Learned estimates of DFT results for real and hypothetical materials (not calculations)

1. tetragonal La₈Tl₂Si₃Au₆ in P4/mmm, tetragonal: ML-r²SCAN plasma frequency 2.61 eV
2. orthorhombic AgPdSc in Cmcm, orthorhombic: ML-r²SCAN plasma frequency 4.32 eV
3. monoclinic Rh₇Ir₁₄Ni₅Cu₃₅AlMg₁₄ in C2/m, monoclinic: ML-r²SCAN plasma frequency 3.00 eV
4. tetragonal ZnCu₂Ta in P4/mmm, tetragonal: ML-r²SCAN plasma frequency 6.66 eV
5. tetragonal Zn₄Cu₄Y in I4/m, tetragonal: ML-r²SCAN plasma frequency 5.31 eV
6. cubic Fe₂Ca in Fd-3m, cubic: ML-r²SCAN plasma frequency 3.77 eV
7. UCu4Si2 in P4/mmm: ML-r²SCAN plasma frequency 3.02 eV
8. trigonal Pt₅FeP in P3m1, trigonal: ML-r²SCAN plasma frequency 3.65 eV
9. orthorhombic Sr₂PtGe₃ in Cmmm, orthorhombic: ML-r²SCAN plasma frequency 3.25 eV
10. Fe2Ru3Ge in P21/m: ML-r²SCAN plasma frequency 2.77 eV
11. monoclinic InHf₈S₂N₂ in Cc, monoclinic: ML-r²SCAN plasma frequency 2.10 eV
12. GdCo3Ni2 in R3m: ML-r²SCAN plasma frequency 3.39 eV
13. tetragonal CoMn₄W₅ in P4/mmm, tetragonal: ML-r²SCAN plasma frequency 3.60 eV
14. tetragonal SnPt₅Cr in P4/mmm, tetragonal: ML-r²SCAN plasma frequency 4.43 eV
15. tetragonal CuTa₂S₆ in I4₁/amd, tetragonal: ML-r²SCAN+rVV10 plasma frequency 1.80 eV
16. PdTaIn2 in P4/mmm: ML-r²SCAN plasma frequency 4.55 eV